Estimates for ideal, clean interfaces

Task: estimate the surrogate r2SCAN+rVV10 result for the interface between CuPd (110) and MoC (10−11) (remark: this method has passed no lab check, and failed one on pairs that react).
Answer: work of separation 3.49 J/m²

Q: What does surrogate r2SCAN+rVV10 give for a film of HoHg (110) (Pm-3m) on Ni3C (01-12) (R-3c)?
A: The work of separation is 3.42 J/m².